Estimates, from a fitted model

# ML-estimated polycrystalline bulk modulus [GPa]; ML-estimated energy of formation [eV/atom]
BAlHo2O6 190 -3.60
BaMn2As2O8 61 -2.11
Ca0.8Sr0.2Mn2Bi2 38.3 -0.37
TbNaSe2 (R-3m) 40.7 -1.92
Sr2Mg0.15Mn0.85Sb2 39.2 -0.92
InMo3Zn2 163 0.01
BaDy2Cr2O7 161 -3.21
Be4Ge2O7(OH)2 78 -2.35